orthorhombic FrZr₂NbO₇ (space group Cmcm) by ML-r²SCAN → bulk modulus 71 GPa